{"formula": "Pd2SiSb", "sg": "P-6m2", "xc": "ML-r²SCAN", "bulk modulus [GPa]": 135}
{"formula": "monoclinic Fe₃C₂O₈", "sg": "C2/m, no. 12", "xc": "ML-r2SCAN+U", "bulk modulus [GPa]": 124}
{"formula": "orthorhombic Ni₁₀ZrLa", "sg": "Pmmm, no. 47", "xc": "ML-r²SCAN", "bulk modulus [GPa]": 167}
{"formula": "rhombohedral Pd₁₃Sn₂Ga₂In₃Ta₈", "sg": "R3m, no. 160", "xc": "ML-r²SCAN", "bulk modulus [GPa]": 175}
{"formula": "MgHfSe3", "sg": "Pnma", "xc": "ML-r2SCAN+rVV10", "bulk modulus [GPa]": 49}
{"formula": "rhombohedral InBiO₂", "sg": "R3̄m, no. 166", "xc": "ML-r2SCAN+rVV10", "bulk modulus [GPa]": 131}
{"formula": "rhombohedral Sc₈As₃P₃S", "sg": "R3̄m, no. 166", "xc": "ML-r²SCAN", "bulk modulus [GPa]": 88}
{"formula": "tetragonal Au₃PdSr₂Ge₄", "sg": "P4̄m2, no. 115", "xc": "ML-r²SCAN", "bulk modulus [GPa]": 84}